Estimated by a model fitted to DFT

crystal; space group; system; method; migration barrier [eV]
ZnSe; F-43m; Fe migration by the interstitial mechanism, zinc-blende, charge +2; surrogate HSE06; 0.59
Si; #227; interstitial carbon diffusion, diamond-cubic, charge state +2; estimated HSE06; 0.86